# Approximate values from a learned model for possibly hypothetical materials (not calculations)

ML-r2SCAN run on Cu16S11 in P3m1, trigonal finished: ħω_p = 1.61 eV
ML-HSE06 run on Sc4N2Se3 in P-62c, hexagonal finished: high-frequency relative permittivity = 7.38
ML-PBEsol run on HfCrGe in I4/mmm, (112) surface finished: workfunction = 4.51 eV
ML-HSE06 with spin-orbit coupling where it matters, over all directions run on YCuCd2S4 in R3m, rhombohedral finished: electron band mass = 0.33 m0
ML-r2SCAN run on La4GeSb in C2/c, monoclinic finished: enthalpy of formation = -0.83 eV per atom
ML-r2SCAN+rVV10 run on Co74H26 glass (1.936 g/cm3) (remark: a learned potential made the glass) finished: Young modulus = 144 GPa
ML-r2SCAN run on In6ReO12 in R-3, rhombohedral, at a temperature of 300 K finished: phonon thermal conductivity of the isotopically pure crystal = 2.37 W/m-K
ML-r2SCAN run on amorphous Al2O3 with a crystalline WZrC2 overlayer (remark: a learned potential made the glass) finished: unrelaxed W_ad = 1.44 J m⁻²
ML-r2SCAN run on BiMgO2F in P2_1/m, monoclinic finished: high-frequency relative permittivity = 3.61
ML-r2SCAN run on Al0.82La0.1Y0.08O0.6N0.6 glass (remark: a learned potential made the glass) finished: total dielectric constant (electronic + ionic) = 12.5
ML-r2SCANh run on Au(NO2)(NO3)4 in P2_1/c, monoclinic (remark: without LO-TO splitting) finished: highest-frequency Γ mode without LO–TO splitting = 1787 cm⁻¹
ML-r2SCAN+rVV10 run on (ZrO2)0.78(La2O3)0.189(Ta2O5)0.03 glass (remark: a learned potential made the glass) finished: density ρ = 5.90 g cm⁻³
ML-r2SCAN run on MgAl2Se4 in I-4, (110) surface, from the bulk band edges finished: ionisation energy = 7.07 eV
ML-r2SCAN run on Zr4AuAsSi2 in P-6m2, hexagonal finished: bulk modulus K = 132 GPa
ML-r2SCAN run on Lu12Hf11PO41N in Cm, (101) surface finished: surface energy per unit area = 1.19 J m⁻²
ML-r2SCAN+rVV10 run on C2H6TeI2 in C2/c, monoclinic finished: electron band mass = 0.66 m0
ML-r2SCAN+rVV10 run on KPtSb2 in R3m, (11-20) surface finished: surface energy per unit area = 0.57 J m⁻²
ML-r2SCAN run on Ba3SnO5 in C2, (110) surface, from the bulk band edges finished: ionisation energy = 4.01 eV
ML-r2SCAN+rVV10 run on CaMnSb3 in Pnna, orthorhombic finished: ħω_p = 3.04 eV
ML-r2SCAN run on MnAl4Zn4Cd3Ru4 in P2_1/m, monoclinic finished: ħω_p = 3.19 eV
ML-HSE06 run on RuP2 in P2_1/c, monoclinic finished: high-frequency relative permittivity = 15.7
ML-PBEsol run on Mn6AlCo3Si15Sb2 in P-4m2, tetragonal finished: bulk resistivity at room temperature = 51 μΩ cm
ML-r2SCAN run on CoNi7Cu4 in P-3m1 finished: shear modulus G = 86 GPa
an ML model of a dielectric-dependent hybrid+SOC run on junction between β-Al1.5In0.5O3 and β-Al0.5Ga1.5O3, strained to β-Al0.75Ga1.25O3 (010) (remark: this method failed a lab check) finished: conduction band discontinuity ΔE_c (positive if higher in the second layer) = -0.25 eV